Learned estimates of DFT results (not calculations).

Ga3PdRu4Y2 (P-4m2, no. 115) by ML-r2SCAN meta-GGA => absorptive part of the interband relative permittivity at 3 eV 13.7
Sn3Ni7In3Dy3Sr3 (Imm2, no. 44) by ML-r2SCAN meta-GGA => absorptive part of the interband relative permittivity at 3 eV 10.8
Co3NiSc2 (Pm-3, no. 200) by ML-r2SCAN meta-GGA => absorptive part of the interband relative permittivity at 3 eV 15.4
ZnAuMgSc (F-43m, no. 216) by ML-r2SCAN meta-GGA => absorptive part of the interband relative permittivity at 3 eV 11.9
CuNiDySi2 (I-4m2, no. 119) by ML-r2SCAN meta-GGA => absorptive part of the interband relative permittivity at 3 eV 12.1
GaPdNiBa (R3m, no. 160) by ML-r2SCAN meta-GGA => absorptive part of the interband relative permittivity at 3 eV 7.20
BaMg5Sn2 (Immm) by ML-r2SCAN meta-GGA => absorptive part of the interband relative permittivity at 3 eV 16.4
Sc3Al4Ga4CuNi4 (I212121) by ML-r2SCAN meta-GGA => absorptive part of the interband relative permittivity at 3 eV 14.5